monoclinic K3TlNa2Cl6 (C2/m) | ML-r2SCAN+rVV10 | effective mass of electrons: 0.96 m₀
cubic Ba7Ca2Pu3Pb3O21 (Fm-3m) | ML-r²SCAN | effective mass of electrons: 7.9 m₀
tetragonal Rb3ZnH13Cl4 (P4/nmm) | ML-r²SCAN | effective mass of electrons: 0.80 m₀
monoclinic KAmSiS4 (P21) | ML-r2SCAN+rVV10 | effective mass of electrons: 11.8 m₀
SrVOF5 (Pbcm) | ML-r²SCAN | effective mass of electrons: 21.0 m₀
tetragonal Na6WN4 (P42/nmc) | ML-r²SCAN | effective mass of electrons: 0.57 m₀
monoclinic ZnGaFe2P3O13 (Cm) | ML-r2SCAN+U | effective mass of electrons: 29 m₀
Na4Cu2Te2S (P-1) | ML-r²SCAN | effective mass of electrons: 0.263 m₀